These calculated values have been blurred a little, so none is exact

InGaZnO4 [P2/m], Sn migration by the interstitial mechanism, ordered crystalline, charge +4 / approximate HSE06 (remark: In r2SCAN a form with the displaced host atom further from the guest, or the host further rearranged, lies up to 0.9 eV below the lowest compact form) / ΔEm ([0 1 0] direction): 0.99 eV
orthorhombic yttrium fluoride [Pnma, #62], K diffusing interstitially, 1+ charge state / approximate r²SCAN / ΔEm ([0 1 0] direction): 0.73 eV
zinc-blende boron arsenide [F4̄3m, #216], Zn diffusing interstitially, neutral charge state / approximate r²SCAN (remark: In r2SCAN a form with the displaced host atom further from the guest, or the host further rearranged, lies up to 0.3 eV below the lowest compact form) / 3D migration energy barrier Em: 1.18 eV
Co [P63/mmc], O migration by the interstitial mechanism, hcp / approximate r²SCAN / ΔEm for migration in the (0 0 1) plane: 1.17 eV
Cu2O [Pn-3m], N migration by the interstitial mechanism, cuprite, charge +1, unpaired electrons: 2 / approximate r²SCAN / 3D migration energy barrier Em: 1.04 eV
bixbyite scandium oxide [Ia3̄, #206], Sc-vacancy-assisted migration of Sc-site Zn, 4- charge state / approximate r²SCAN (remark: The guest and the vacancy have formal charges of one sign, so they may repel, and be kept together only by the definition) / 3D migration energy barrier Em: 2.21 eV
GeO2 [P42/mnm], Si migration by the vacancy mechanism, rutile, on Ge's site, paired with a vacancy of Ge, charge -4 / approximate r²SCAN / ΔEm ([0 0 1] direction): 2.92 eV
gallium antimonide, Ga-vacancy-assisted migration of Ga-site Si, 2- charge state / approximate HSE06 / 3D migration energy barrier Em: 1.94 eV